Estimates, from a fitted model

# ML-estimated Debye temperature θ_D [kelvin]; ML-estimated enthalpy of formation [eV/at.]
Ge4Ru = 383 -0.17
Ag3TaS4 = 157 -0.54
YPRh = 312 -1.37
Cu2CdYb2 = 190 -0.30
Cl4IrFeMnNi = 220 -0.97
LaCd4 = 179 -0.30
Im-3m Ge6Pd7Si4 = 287 -0.40
P21/c C2Cl2H10MoN2O3 = 300 -0.69
ZnMn4Sc = 401 -0.20
TiVSc = 326 -0.03
LaRhSn4Si2 = 261 -0.51
Pt20Mo4Sb = 240 -0.18
LaCl3O10 = 279 -0.79
Ba0.42Ni4Sb10.42Sn1.58 = 254 -0.25
Ag6Ca2As5 = 197 -0.36
I4/mmm SrCo0.33Ni1.67As2 = 248 -0.67